## ZnSe/GaAs₀.₅P₀.₅ heterojunction grown on GaAs(001)
ML-HSE06 + spin-orbit coupling results
remark: this method failed a lab check
conduction-band offset (GaAs₀.₅P₀.₅ minus ZnSe): 0.17 eV

## C₈H₂₀Br₂PbO₆ (space group P1̄, #2)
ML-r2SCAN+rVV10 results
shear elastic modulus: 6.7 GPa

## KMgAsO4 (space group R-3)
ML-DFT-r2SCAN results
electron effective mass: 0.49 mₑ

## K₂CeTiTl₃Cl₁₃ (space group P1̄, #2)
ML-r2SCAN+rVV10 results
incompressibility: 16.5 GPa

## CuSCN (space group R3m), interstitial Na
an ML model of the study of a defect (r2SCAN, against HSE06's band edges) results
remark: further charges may be stable
defect formation energy at mid-gap under the most favorable growth conditions: 2.03 eV

## YGeNbO₆ (space group P2₁/c, #14)
ML-DFT-r2SCAN results
hole eff. mass: 4.9 mₑ

## Sr₄IrRuTa₆O₂₂ (space group P1, #1)
ML-DFT-r2SCAN results
incompressibility: 142 GPa

## TlS₃ (thallium sulfide) (space group P4̄2₁m, #113), Te_S defect
ML-DFT-HSE06 results
remark: further charges may be stable
donor level (+1/0) above Ev: 0.26 eV

## intermetallic Rh₃Sn₂ (space group P3̄m1, #164)
ML-DFT-r2SCAN results
shear elastic modulus: 59 GPa

## Ag₁₈Bi₅RuSe₁₈ (silver bismuth ruthenium selenide) (space group P1, #1)
ML-DFT-HSE06 results
estimated band gap: 0.78 eV

## ordered CoSe₀.₅S₁.₅ (space group R3̄, #148)
ML-DFT-r2SCAN results
shear elastic modulus: 65 GPa

## intermetallic V₈Rh(310) slab (space group I4/mmm, #139)
ML-DFT-r2SCAN results
E_vac − EF: 3.86 eV

## intermetallic Nb₆PtPb (space group Pm3̄, #200)
ML-DFT-r2SCAN results
E_form: -0.18 eV atom⁻¹

## CuNAs₂(116) slab (space group I4̄2d, #122)
ML-r2SCAN+rVV10 results
surface energy per unit area: 0.46 J m⁻²

## Zn2TiO4 (space group P4322), Li on Zn's site
ML-r2SCAN with HSE06 band edges results
remark: further charges may be stable
donor level (+1/0) above Ev: 0.67 eV

## Yb₃Sc₁₀B₆Pt₆C₇ (space group P4̄2m, #111)
ML-DFT-r2SCAN results
shear elastic modulus: 86 GPa

## UTlWSe₃O₃ (space group Imma, #74)
ML-r2SCAN+U results
electron effective mass: 3.8 mₑ

## TiSi7As8S8 (space group Cmcm)
ML-r2SCAN+rVV10 results
shear elastic modulus: 16.1 GPa

## amorphous Zn64Al28Hf8 oxide
ML-r2SCAN+rVV10 results
remark: a learned potential made the glass
formation energy relative to the pure elements: -2.31 eV atom⁻¹

## Mn₃Ru₂O₁₀ (manganese ruthenium oxide) (space group P4₂/mnm, #136), (100) surface plane
ML-r2SCAN+rVV10 results
E_vac − EF: 6.73 eV

## AgPb₄O₄Br(110) slab (space group P4/n, #85), from the bulk band edges
ML-r2SCAN+rVV10 results
ionization potential (IP): 5.14 eV

## CaAu₅ on top of Ge(001)
ML-r2SCAN with HSE06 band edges results
remark: this method failed a lab check
n-type Schottky barrier: 0.42 eV

## amorphous La59Al41 oxide
ML-r2SCAN+rVV10 results
remark: a learned potential made the glass
mass per unit volume: 5.23 g/cm3

## CoGaF₅ (cobalt gallium fluoride) (space group C2/c, #15), Cr_Ga defect
ML-r2SCAN with HSE06 band edges results
remark: further charges may be stable
donor level (+1/0) above Ev: 1.49 eV

## MgSiO₂(CO₃) (space group P2₁, #4)
ML-DFT-HSE06 results
estimated band gap: 6.84 eV

## KCeGeSe₄ (space group Cc, #9)
ML-GW (G0W0@HSE06) results
estimated band gap: 3.04 eV

## non-crystalline Co-La (24 at.% La, balance Co)
ML-DFT-r2SCAN results
remark: a learned potential made the glass
mass per unit volume: 7.66 g/cm3

## Te-Si-K glass (14 at.% Si and 6 at.% K, balance Te)
an ML model of a learned potential results
density (d): 5.10 g/cm3

## Ta-Se-Ga-Ag glass (31 at.% Se, 24 at.% Ga and 5 at.% Ag, balance Ta)
ML-DFT-r2SCAN results
remark: a learned potential made the glass
low-frequency dielectric constant: 18.8

## Ba₃Mg₂Li₂Sb₄ (barium magnesium lithium antimonide) (space group P3̄m1, #164)
ML-r2SCAN+rVV10 results
shear elastic modulus: 26.5 GPa

## Pt5B2 (space group C2/c), (001) surface
ML-DFT-r2SCAN results
E_vac − EF: 5.38 eV

## ScAsO₄ (space group Cmmm, #65)
ML-r2SCAN, quasi-harmonic to first order results
mean linear thermal expansion coefficient at 300 K from r2SCAN: 6.6 ppm/°C